ML estimates for real and hypothetical materials (not calculations):

Within ML-HSE06 hybrid DFT, an antimony self-interstitial in Ga2SbAs (P-4m2, tetragonal) (remark: further charges may be stable) is found to have a transition level above valence band (0/-1) of 0.5 eV.